crystal & space group & method & remark & result \\
\hline
(10-14) rhombohedral Ga$_2$Tl$_6$BeS$_{12}$ surface & #146 & ML-DFT-r2SCAN & - & ionization potential 5.25 eV \\
hexagonal AlPt$_3$Y$_2$ & #194 & ML-DFT-r2SCAN & - & plasma frequency 3.56 eV \\
amorphous Al$_{0.37}$La$_{0.32}$Ta$_{0.31}$O$_{1.81}$ & - & an ML model of a learned potential & - & density 5.99 g/cm³ \\
Ge$_{0.1875}$Si$_{0.8125}$/GaAs heterojunction, coherently strained to (001)-oriented GaAs & - & ML-HSE06 with spin–orbit coupling & this method failed a lab check & electron barrier from the first layer into the second 0.50 eV \\